Estimates for ideal, clean interfaces

## Y2C3(100)/PtSn(10-10)
ML-estimated r2SCAN+rVV10 results
ideal work of separation (W_sep): 1.8 J/m^2

## Pbam Ru5Si3(110) on I-4 BAsO4(100)
ML-estimated r2SCAN+rVV10 results
remark: this method failed a lab check: work of separation
ideal work of separation (W_sep): 1.2 J/m^2

## LuVO4(110)/InN(10-10)
ML-estimated r2SCAN+rVV10 results
ideal work of separation (W_sep): 1 J/m^2

## Fm-3m BaTe(100) on P41212 SiO2(100)
ML-estimated r2SCAN+rVV10 results
ideal work of separation (W_sep): 1.7 J/m^2

## MoN-terminated MoN(11−20)/RuAl(110) interface
ML-estimated r2SCAN+rVV10 results
remark: this method has passed no lab check, and failed one on pairs that react
separation work: 3.8 J/m^2

## HgPo(110)/Pd2Si(10-10)
ML-estimated r2SCAN+rVV10 results
ideal work of separation (W_sep): 1.9 J/m^2

## Pm-3m TlCl(100) on I41/a BaMoO4(112)
ML-estimated r2SCAN+rVV10 results
ideal work of separation (W_sep): 0.4 J/m^2

## ZrGe2(010)/Nb3Te(111)
ML-estimated r2SCAN+rVV10 results
ideal work of separation (W_sep): 3.7 J/m^2

## Cr3Si(100)/TaC(100)
ML-estimated r2SCAN+rVV10 results
ideal work of separation (W_sep): 3.8 J/m^2

## CrB(111)/TaTe4(100)
ML-estimated r2SCAN+rVV10 results
ideal work of separation (W_sep): 1 J/m^2

## P4/mcc TaTe4(110) on Fm-3m Co2MnSi(110)
ML-estimated r2SCAN+rVV10 results
ideal work of separation (W_sep): 1.6 J/m^2

## Co2FeAl(100)/NdSb(100)
ML-estimated r2SCAN+rVV10 results
ideal work of separation (W_sep): 2.4 J/m^2